Estimated by a model fitted to DFT

dicopper oxide (Cu2O) (space group Pn-3m), I(i) diffusion, cuprite, -1 charge state / estimated r2SCAN / migration barrier 0.34 eV
germanium (Ge), Ta(i) diffusion, -1 charge state / estimated r2SCAN / migration barrier 1.64 eV
indium sesquioxide (In2O3) (space group Ia-3), Nb(i) diffusion, bixbyite, +4 charge state / ML-predicted r2SCAN / migration barrier 1.66 eV
lanthanum(III) oxide (La2O3) (space group P-3m1), diffusion of O-site Cl via O vacancies, hexagonal, +1 charge state / surrogate HSE06 / migration barrier 2.73 eV